Crystal & Theory & Remark & Result \\
\hline
tetragonal CuAlSe$_2$(101)/orthorhombic GaO$_2$H(100) heterostructure & ML-r2SCAN+rVV10 with HSE06 band edges & - & barrier height for holes going from CuAlSe$_2$ to GaO$_2$H 3.78 eV \\
melt-quenched amorphous GeS (atomic ratio Ge:S = 57:43) & ML-r2SCAN+rVV10 & a learned potential made the glass & energy of formation ΔE$_f$ -0.10 eV per atom \\
melt-quenched amorphous SiTeSe (atomic ratio Si:Te:Se = 12:39:49) & ML-r²SCAN & a learned potential made the glass & static dielectric constant 15.6 \\
Zn$_{0.125}$Mg$_{0.875}$S$_{0.8125}$Te$_{0.1875}$/Si heterojunction, pseudomorphic on InP(001) & ML-HSE06 + spin-orbit coupling & this method failed a lab check & barrier height for electrons going from Zn$_{0.125}$Mg$_{0.875}$S$_{0.8125}$Te$_{0.1875}$ to Si -1.03 eV \\